# Output of a DFT surrogate for possibly hypothetical materials

Calculations on orthorhombic Nd2RhGe3 [Fmmm] with ML-r2SCAN (remark: 4f levels left out) yield an estimated E_g of 0.0 eV. Calculations on Ga6NiH9Ir2Pd3Pt9 [P1] with ML-r2SCAN+rVV10 yield an estimated E_g of 0.0 eV. Calculations on monoclinic Tm31RhO16S32 [Cm] with ML-r2SCANh (remark: 4f levels left out) yield an estimated E_g of 2.2 eV. Calculations on monoclinic Rh3Si [P2_1/m] with ML-r2SCAN yield an estimated E_g of 0.0 eV.